# Surrogate-model predictions for possibly hypothetical materials (not simulated directly)

| Compound | Symmetry | Case | Functional | Remark | Result |
|---|---|---|---|---|---|
| triclinic H23C4Se8NO6 | P1 | - | ML-r²SCAN | - | effective hole mass 2.92 m_0 |
| Mo5NiSc4 | P4/mmm | - | ML-r²SCAN | - | formation energy from the elements -0.04 eV atom⁻¹ |
| amorphous Ga70Al30 oxide | - | - | ML-r²SCAN | a learned potential made the glass | predicted E_g including tail states 3.34 eV |
| tetragonal Ag2BeGeS4 | I-4, No. 82 | Dy substitutional on Ag, at the chemical potential limit most favorable to the defect | ML-r²SCAN with HSE06 band edges | further charges may be stable | defect formation energy E^f for a mid-gap Fermi level 2.46 eV |
| amorphous Co81Fe12P7 | - | - | ML-r²SCAN | a learned potential made the glass; the modulus is about 15% above a fully relaxed glass's | Young's modulus (Y) 156 GPa |
| triclinic KCaSbCN2O11 | P-1 | - | ML-r²SCAN | - | high-frequency dielectric constant 2.56 |
| trigonal Mg6Pt2Pd | P-3m1 | paired Pt-on-Pd and Pd-on-Pt antisites, charge: 0 | ML-r²SCAN | - | defect formation energy E_form of a closely spaced antisite pair 0.04 eV |
| orthorhombic CsAlMn2S6 (010) | Ibam | - | ML-r²SCAN+U | - | VBM depth below vacuum 4.86 eV |